ML estimates for materials that may not exist:

trigonal Au<sub>6</sub>In<sub>2</sub>Ga (space group P-3m1) was studied in ML-r²SCAN, where its cohesive energy E<sub>c</sub> equals 3.27 eV/atom.
Within ML-r²SCAN, NbSiAs (space group Pnma) is found to have a cohesive energy E<sub>c</sub> of 5.24 eV/atom.
Within ML-r²SCAN, monoclinic Eu<sub>3</sub>Zr(PO<sub>4</sub>)<sub>4</sub> (space group Cm) is found to have a cohesive energy E<sub>c</sub> of 6.02 eV/atom.
hexagonal Tb<sub>3</sub>CuSiSe<sub>7</sub> (space group P6<sub>3</sub>) was studied in ML-r2SCAN+rVV10, where its cohesive energy E<sub>c</sub> equals 5.01 eV/atom.
Within ML-r²SCAN, Ca2In3Mg (space group Pmm2) is found to have a cohesive energy E<sub>c</sub> of 2.63 eV/atom.
Within ML-r²SCAN, trigonal Ta<sub>3</sub>Bi<sub>2</sub>C<sub>2</sub> (space group P31m) is found to have a cohesive energy E<sub>c</sub> of 6.56 eV/atom.
rhombohedral ZnGa<sub>9</sub>As<sub>9</sub>S (space group R3m) was studied in ML-r2SCAN+rVV10, where its cohesive energy E<sub>c</sub> equals 3.45 eV/atom.
Within ML-r²SCAN, ScAg4Hf5 (space group P4/mmm) is found to have a cohesive energy E<sub>c</sub> of 4.74 eV/atom.
Within ML-r²SCAN, tetragonal TaIn<sub>12</sub>BiRu<sub>3</sub>Au<sub>4</sub> (space group P4/mmm) is found to have a cohesive energy E<sub>c</sub> of 3.52 eV/atom.
orthorhombic Eu<sub>3</sub>VO<sub>6</sub> (space group Cmc2<sub>1</sub>) was studied in ML-r²SCAN, where its cohesive energy E<sub>c</sub> equals 6.01 eV/atom.
Within ML-r2SCAN+rVV10, monoclinic C<sub>14</sub>H<sub>14</sub>CdN<sub>2</sub>O<sub>5</sub>S<sub>2</sub> (space group C2/c) is found to have a cohesive energy E<sub>c</sub> of 4.83 eV/atom.
Within ML-r²SCAN, Y4Ru2Pd (space group R-3m) is found to have a cohesive energy E<sub>c</sub> of 5.21 eV/atom.
K2ZrAs2S6 (space group P-3) was studied in ML-r2SCAN+rVV10, where its cohesive energy E<sub>c</sub> equals 4.00 eV/atom.
monoclinic ZrW<sub>2</sub>O<sub>8</sub> (space group C2/c) was studied in ML-r²SCAN, where its cohesive energy E<sub>c</sub> equals 6.73 eV/atom.
Within ML-r²SCAN, orthorhombic YMgTiN<sub>3</sub> (space group Fddd) is found to have a cohesive energy E<sub>c</sub> of 5.78 eV/atom.
orthorhombic Cu<sub>2</sub>FeSe<sub>3</sub> (space group Pnma) was studied in ML-r²SCAN, where its cohesive energy E<sub>c</sub> equals 3.61 eV/atom.
Within ML-r²SCAN, triclinic ordered NaIn<sub>0.5</sub>Ga<sub>0.5</sub>TeSe (space group P1) is found to have a cohesive energy E<sub>c</sub> of 2.98 eV/atom.
tetragonal MnNi<sub>4</sub>Ga<sub>3</sub> (space group P4/mmm) was studied in ML-r²SCAN, where its cohesive energy E<sub>c</sub> equals 4.16 eV/atom.
tetragonal IrPd<sub>4</sub>Si<sub>5</sub> (space group P4/mmm) was studied in ML-r²SCAN, where its cohesive energy E<sub>c</sub> equals 5.11 eV/atom.
LiTcBi3P3Os2 (space group P21/m) was studied in ML-r2SCAN+rVV10, where its cohesive energy E<sub>c</sub> equals 4.58 eV/atom.
orthorhombic PdPt<sub>2</sub>Cu<sub>2</sub> (space group Cmmm) was studied in ML-r²SCAN, where its cohesive energy E<sub>c</sub> equals 4.78 eV/atom.
Within ML-r2SCAN+rVV10, monoclinic SbF<sub>2</sub>Cl (space group C2/m) is found to have a cohesive energy E<sub>c</sub> of 3.49 eV/atom.
Within ML-r2SCAN+rVV10, orthorhombic Au<sub>2</sub>Se<sub>3</sub> (space group Fdd2) is found to have a cohesive energy E<sub>c</sub> of 3.13 eV/atom.
Within ML-r2SCAN+rVV10, tetragonal Cs<sub>2</sub>Ti<sub>25</sub>Sb<sub>6</sub>Te<sub>4</sub>I<sub>2</sub> (space group P4mm) is found to have a cohesive energy E<sub>c</sub> of 4.65 eV/atom.
monoclinic KSc<sub>3</sub>Al<sub>2</sub>Cd<sub>2</sub>Cu<sub>4</sub>Se<sub>12</sub> (space group Cm) was studied in ML-r²SCAN, where its cohesive energy E<sub>c</sub> equals 3.94 eV/atom.
orthorhombic BiSe<sub>2</sub> (space group Cmc2<sub>1</sub>) was studied in ML-r2SCAN+rVV10, where its cohesive energy E<sub>c</sub> equals 2.97 eV/atom.
hexagonal YPt<sub>2</sub>Ga (space group P6<sub>3</sub>/mmc) was studied in ML-r²SCAN, where its cohesive energy E<sub>c</sub> equals 5.73 eV/atom.
Within ML-r²SCAN, rhombohedral Sr<sub>4</sub>CeO<sub>6</sub> (space group R-3c) is found to have a cohesive energy E<sub>c</sub> of 5.73 eV/atom.
tetragonal Zr<sub>2</sub>Ru<sub>5</sub>ZnGe<sub>2</sub> (space group P4/mbm) was studied in ML-r²SCAN, where its cohesive energy E<sub>c</sub> equals 5.72 eV/atom.
Within ML-r²SCAN, orthorhombic ScHfAg<sub>4</sub> (space group Cmmm) is found to have a cohesive energy E<sub>c</sub> of 3.81 eV/atom.
Li2MgBeP2 (space group P-4m2) was studied in ML-r2SCAN+rVV10, where its cohesive energy E<sub>c</sub> equals 3.39 eV/atom.
orthorhombic Hf<sub>2</sub>ZrNiPt<sub>2</sub>Al<sub>3</sub> (space group Amm2) was studied in ML-r²SCAN, where its cohesive energy E<sub>c</sub> equals 6.01 eV/atom.